Throughout this document, values are a machine-learned model's estimates of what the named functional would produce, not calculations or measurements. Some random noise has been added.

The ML-hybrid DFT (HSE06) data give the binding energy Eb for neutral defects (> 0 is attractive) for the complex formed by interstitial Cr and a substitutional Al impurity at the N site in sinoite (disilicon dinitride oxide) as 4.6 eV.
What does ML-hybrid DFT (HSE06) give for the pair binding energy (positive means attraction) for neutral pair from neutral constituents of the Ca vacancy neighboring vanadium at an interstitial site in cubic CaF2? 10.5 eV.
We consider Cd on Ga's site next to Cd on Ga's site in zinc-blende GaSb (F-43m), for which the ML-hybrid DFT (HSE06) pair binding energy (positive = bound) for neutral defects is 0.70 eV.
As for the C_Ga–O_i pair in monoclinic gallium oxide, the binding energy (neutral defects, > 0 is attractive) with ML-hybrid DFT (HSE06) comes out at about 2.12 eV.
Property: binding energy (> 0 is attractive) for neutral defects; system: the Li–C complex (Li_i–C_O) in monoclinic zirconium dioxide (P2_1/c, #14); ML-hybrid DFT (HSE06) value: 3.1 eV.
We report the ML-hybrid DFT (HSE06) binding energy (positive if they attract) (between neutral defects) for a nearest-neighbor Mnᵢ–Agᵢ pair in baddeleyite (zirconia) as 0.49 eV.
ML-hybrid DFT (HSE06) predicts the pairing energy (neutral defects, positive means attraction) for Ga on Ti's site next to vanadium on Ti's site in rutile TiO2 (P42/mnm) to be 3.1 eV.
Using ML-hybrid DFT (HSE06), we find that the Eb for neutral pair from neutral constituents (positive if bound) for an interstitial iron atom neighboring an interstitial palladium atom in gallium antimonide-I is 1.25 eV.
System: a Cu<sub>Ga</sub>-S<sub>P</sub> pair in GaP (gallium phosphide); functional: ML-hybrid DFT (HSE06); binding energy of the complex (positive if bound) for neutral pair from neutral constituents: 2.5 eV.
Based on ML-hybrid DFT (HSE06), the binding energy of the complex (neutral pair from neutral constituents, > 0 is attractive) for a S_i-Pd_i pair in wurtzite GaN is estimated at 3.69 eV.
The ML-hybrid DFT (HSE06) data give the binding energy (positive if they attract) (between neutral defects) for a substitutional C impurity at the Ga site next to a substitutional W impurity at the Ga site in GaAs as 0.72 eV.
Going by ML-hybrid DFT (HSE06), the complex binding energy (neutral defects, positive = bound) for a defect pair of an Au-on-Ca substitution and an O-on-F substitution (Au<sub>Ca</sub>–O<sub>F</sub>) in cubic CaF<sub>2</sub> should be 2.88 eV.
Checked the ML-hybrid DFT (HSE06) pair binding energy (positive if bound) for neutral defects for interstitial Cr next to interstitial Cr in HfO2 (Pca21) and got 1.52 eV.
At the ML-hybrid DFT (HSE06) level, the binding energy (positive if they attract) (between neutral defects) for a defect pair of arsenic-site nitrogen and vanadium at an interstitial site in CuAu-I ordered InGaAs₂ (P4̄m2, #115, modeled as an ordered alloy) is 1.97 eV.
Question: For the Sn-Mo pair (Sn_{Ga}–Mo_{Ga}) in zincblende gallium antimonide (F-43m, no. 216), what is the binding energy (positive if they attract) (between neutral defects) in ML-hybrid DFT (HSE06)? Answer: about 0.59 eV.
With the ML-hybrid DFT (HSE06) functional, the association energy (isolated defects minus complex) for neutral pair from neutral constituents for Li_i-W_i in InGaZnO4 (indium gallium zinc oxide) (P2/m, no. 10, long-range-ordered alloy) works out to -0.20 eV.
